Output of a DFT surrogate

Sc4NiCu3 in P4/mmm was studied in ML-r2SCAN, where its sunlight absorbed by an opaque piece equals 40.0 %.
Ir2 La1 Nb1 Y1 in Cmmm, No. 65 was studied in ML-r2SCAN, where its sunlight absorbed by an opaque piece equals 45.4 %.
Ag1 Al2 Y1 in R-3m, No. 166 was studied in ML-r2SCAN, where its sunlight absorbed by an opaque piece equals 42.2 %.
Ge1 Ir1 W1 in Pnma, No. 62 was studied in ML-r2SCAN, where its sunlight absorbed by an opaque piece equals 46.3 %.
Ge1 La2 Ni3 in P63/mmc, No. 194 was studied in ML-r2SCAN, where its sunlight absorbed by an opaque piece equals 41.4 %.
Within ML-r2SCAN, Ga6 Mn5 in Cmmm, No. 65 is found to have a sunlight absorbed by an opaque piece of 43.5 %.
As4 Hf1 S1 Sr2 in P2/m, No. 10 was studied in ML-r2SCAN+rVV10, where its sunlight absorbed by an opaque piece equals 60.7 %.
Co3 Mn4 Ni1 Sb4 in F-43m, No. 216 was studied in ML-r2SCAN, where its sunlight absorbed by an opaque piece equals 52.4 %.
Within ML-r2SCAN, Hf1 Ni4 Sn1 in P312, No. 149 is found to have a sunlight absorbed by an opaque piece of 44.4 %.
MoIr5Al4 in P4/mmm was studied in ML-r2SCAN, where its sunlight absorbed by an opaque piece equals 43.9 %.
Within ML-r2SCAN, NdRu4Ge12 in Im-3 is found to have a sunlight absorbed by an opaque piece of 49.7 %.
Within ML-r2SCAN, LuPt6Al in C2/m is found to have a sunlight absorbed by an opaque piece of 39.1 %.